These calculated values have been blurred a little, so none is exact.

This section concerns the H-terminated diamond (111)–NiSb interface (remark: this method failed its lab check), whose barrier height Φ_Bn in approximate r2SCAN with HSE06 band edges is 5.36 eV.
If approximate HSE06+SOC is used for the As-on-Si defect in atomic layer 3 (site 1, next to 4 Si atoms) of the Si/amorphous Ti0.50Si0.50 junction, sample 14, the resulting segregation energy ΔE_seg vs. bulk is about -0.52 eV.
The short answer is that the approximate HSE06 complex binding energy for neutral pair from neutral constituents (isolated defects minus complex) for a Si_Ga-Sn_Ga pair in zincblende gallium arsenide (F-43m) is -0.43 eV.
The table lists the approximate HSE06 complex binding energy for neutral pair from neutral constituents (isolated defects minus complex) for a B_Si-B_Si pair in β-silicon nitride (P63/m) (remark: the host may rearrange around B_Si–B_Si(0)) as about 1.04 eV.
For a crystalline MoPt electrode on a-ZrO2, with 2 interfacial O atoms per nm² (remark: a learned potential made the glass), the unrelaxed W_ad at the approximate r²SCAN level of theory is about 3.83 J m-2.
System: a F_C-Mg_Si pair in 4H-silicon carbide (remark: at or just beyond a band edge in HSE06); functional: approximate HSE06; (2+/+) double donor level below the conduction band: 3.33 eV.
At the approximate r²SCAN level, the interface segregation energy with respect to a bulk-like site in Si0.5Ge0.5 for the Si0.5Ge0.5/Si(110) heterostructure with an interfacial Ge or Si atom replaced by In (1.19×10¹⁴ atoms/cm²) (remark: the alloy is an ordered stand-in) is 0.0 eV.
Based on approximate HSE06, the complex binding energy for Fermi level at the valence band maximum (isolated defects minus complex) for a N_Se-V_Se pair in cubic zinc selenide is estimated at 1.03 eV.
In approximate r2SCAN+rVV10, the work of separation W_sep associated with tetragonal SnO2 (101) deposited on orthorhombic BeSiN2 (100) is 3.33 J m-2.
For the point defect Si_Hf in monoclinic hafnium oxide, the (+/0) donor level above the valence band expected from approximate r²SCAN is about 0.23 eV.
